formula & symmetry & theory & imaginary part of the interband dielectric function at 1.25 eV \\
\hline
Ga2PdSiSr & No. 63 & ML-r2SCAN meta-GGA & 21.1 \\
Al5Au4In & No. 123 & ML-r2SCAN meta-GGA & 26.2 \\
CaNi4Zn & P-6m2 & ML-r2SCAN meta-GGA & 32.9 \\
AgAuNiRuSr & No. 160 & ML-r2SCAN meta-GGA & 26.9 \\
SbSc3 & No. 63 & ML-r2SCAN meta-GGA & 21.1 \\
HoSnZn & No. 194 & ML-r2SCAN meta-GGA & 27.7 \\
Ir5Pt4Rh4 & No. 87 & ML-r2SCAN meta-GGA & 58.2 \\
Ag9Be4Co2Ni6Sn9 & No. 1 & ML-r2SCAN meta-GGA & 32.2 \\
V2CTe2 & R-3m & ML-r2SCAN meta-GGA & 20.2 \\
Bi2Sn5 & Immm & ML-r2SCAN meta-GGA & 57.4 \\
CuIn2S4 & Imma & ML-r2SCAN meta-GGA & 3.20 \\
BaGa6Mg2 & No. 71 & ML-r2SCAN meta-GGA & 24.0 \\
Pt4TiZn8 & No. 148 & ML-r2SCAN meta-GGA & 31.4 \\
Ag6Ba3La2Mg10Sn8 & No. 166 & ML-r2SCAN meta-GGA & 18.6 \\
LaMg4Sc3 & No. 51 & ML-r2SCAN meta-GGA & 27.5 \\
NiGa5 & I4/mcm & ML-r2SCAN meta-GGA & 59.5 \\
Al2Ce2Co15 & No. 166 & ML-r2SCAN meta-GGA & 41.1 \\
BaBiGa2 & No. 11 & ML-r2SCAN+rVV10 & 21.1 \\
Dy4Nd6Pd9Ru6Se25 & No. 72 & ML-r2SCAN meta-GGA & 7.2 \\
CrOPb2Zr & No. 123 & ML-r2SCAN meta-GGA & 26.5 \\
MnPd6Si & No. 123 & ML-r2SCAN meta-GGA & 29.8 \\
Au11CaGe & No. 12 & ML-r2SCAN meta-GGA & 32.7 \\
Al5CaY4 & No. 123 & ML-r2SCAN meta-GGA & 27.3 \\
CIr2Mn2Rh4 & No. 58 & ML-r2SCAN meta-GGA & 43.7 \\
YTi2Ga5Ge2 & P4/mmm & ML-r2SCAN meta-GGA & 31.7 \\
Ni11Sb2Ta3 & No. 65 & ML-r2SCAN meta-GGA & 39.5 \\
Ag9Al4Ru2Ti2 & No. 8 & ML-r2SCAN meta-GGA & 32.2 \\
Ga3Ru2Y3 & No. 63 & ML-r2SCAN meta-GGA & 28.6 \\
AlMgPd6 & No. 123 & ML-r2SCAN meta-GGA & 22.2 \\
GePd2Rh4Si & No. 187 & ML-r2SCAN meta-GGA & 33.7 \\
Nb3PdS5Se & No. 6 & ML-r2SCAN+rVV10 & 5.41 \\
Cu4La2Y & No. 139 & ML-r2SCAN meta-GGA & 30.6 \\